# Predictions of a model fitted to DFT for known or invented materials (not calculations)

When Cs8 La1 Te2 [P3̄m1] is calculated with ML-r2SCAN+rVV10, the reflectance (450 nm) is 16.4 %.
We ran ML-DFT-r2SCAN on La2 Os1 [Pnma] and found that its reflectance (450 nm) is 52.9 %.
When Ge1 Pt4 [I4/m] is calculated with ML-DFT-r2SCAN, the reflectance (450 nm) is 54.0 %.
When Al1 Mg3 Sn4 [Pmma] is calculated with ML-DFT-r2SCAN, the reflectance (450 nm) is 79.5 %.